Estimated by a model fitted to DFT

Task: estimate the estimated HSE06 result for the V_{Ga}-Na_{i} complex in zinc-blende gallium phosphide.
Answer: binding energy of the complex (energy cost of separating the pair) for V_{Ga} (q = -3) + Na_{i} (q = +1) ⇌ (V_{Ga}-Na_{i}) (q = -2) 2.01 eV

Q: What does ML-HSE06 give for a complex of Zr replacing Zn and an interstitial vanadium atom in zincite (zinc oxide)?
A: The binding energy of the complex (energy cost of separating the pair) for Zr_{Zn} (q = +2) + vanadium_{i} (q = +1) + e⁻ ⇌ (Zr_{Zn}-vanadium_{i}) (q = +2) is -0.51 eV.

Q: What does surrogate HSE06 give for Al on O's site next to interstitial vanadium (V, which isn't a vacancy) in rhombohedral LaAlO3 (space group R-3c) (remark: shallow levels aren't counted)?
A: The transition level ε(−1/−2) measured from the VBM is 5.13 eV.

Task: estimate the ML-estimated HSE06 result for the Sr_{Si}-Li_{i} complex in α-quartz silica.
Answer: binding energy of the complex (energy cost of separating the pair) for Sr_{Si} (q = -1) + Li_{i} (q = +1) ⇌ (Sr_{Si}-Li_{i}) (q = 0) 2.01 eV

Task: estimate the ML-HSE06 result for Mg on Hf's site next to P on Hf's site in monoclinic HfO2 (space group P21/c).
Answer: binding energy of the complex (energy cost of separating the pair) for neutral pair from neutral constituents 3.58 eV

Q: What does ML-predicted r²SCAN give for migration of the F interstitial in rutile titanium dioxide (1- charge state)?
A: The migration barrier is 0.61 eV.

Q: What does surrogate HSE06 give for the Na_{Ga}-N_{i} complex in beta-gallium(III) oxide (space group C2/m) (remark: shallow levels aren't counted)?
A: The transition level ε(0/−1) measured down from the CBM is 1.82 eV.

Q: What does ML-HSE06 give for I on N's site next to Mo on Ga's site in wurtzite GaN (space group P63mc)?
A: The binding energy of the complex (energy cost of separating the pair) for I_{N} (q = 0) + Mo_{Ga} (q = 0) ⇌ (I_{N}-Mo_{Ga}) (q = 0) is 0.94 eV.